Estimated by a model fitted to DFT

## monoclinic HfO2 in P21/c, Li on Hf's site next to interstitial Na
surrogate HSE06 results
binding energy of the neutral pair: 5.79 eV